compound	space group	functional	remark	predicted Eg [eV]
Ba3AuO4	No. 59	ML-HSE06 hybrid DFT	-	1.9
AgAsCSO3	No. 28	ML-HSE06 hybrid DFT	-	3.5
Zr3N	No. 65	ML-HSE06 hybrid DFT	-	0.0
K2SnP2	No. 72	ML-GW (G0W0@HSE06)	-	2.7
RaPbF4	No. 129	ML-DD-RSH-CAM with spin-orbit coupling	-	7.1
CaTi2SnO6	No. 146	ML-DD-r2SCANH	-	3.1
Zn20SiAs12	No. 204	ML-HSE06 hybrid DFT	-	0.5
Ta3Nb4AgS10	No. 176	ML-HSE06 hybrid DFT	-	0.0
Ho2Ge2O7	P21	ML-HSE06 hybrid DFT	4f levels left out	5.5
Sr9LiTa3Al6O26	P1	ML-HSE06 hybrid DFT	-	5.1
Al2Ge2O7	Fd-3m	ML-HSE06 hybrid DFT	-	5.0
RaMo(PO4)2	P-1	ML-HSE06 hybrid DFT	-	2.0
Na4Ni3HfO8	No. 12	ML-HSE06 hybrid DFT	-	1.8
Na10Li5P3W3S24	No. 36	ML-HSE06 hybrid DFT	-	3.0
PbGaIO6	No. 149	ML-HSE06 hybrid DFT	-	3.2
Ca2Zr3ZnCr2Cu2S13	No. 36	ML-HSE06 hybrid DFT	-	1.3
Bi2PoSe2	No. 160	ML-HSE06 hybrid DFT	-	0.6
Li2BaO2	No. 15	ML-HSE06 hybrid DFT	-	4.7
Tb3SbS6	No. 7	an ML model of an optimally tuned hybrid with spin-orbit coupling	4f levels left out	1.8
K2CsScAs2	No. 72	ML-HSE06 hybrid DFT	-	1.8
K6CrBi3Br18	No. 176	ML-HSE06 hybrid DFT	-	2.9
Mn2SbSe3	No. 164	ML-HSE06 hybrid DFT	-	0.0
BiP3Au12Cl6	No. 2	ML-HSE06 hybrid DFT	-	1.4
HfZrMn15O28	No. 65	ML-GW (G0W0@HSE06)	-	1.1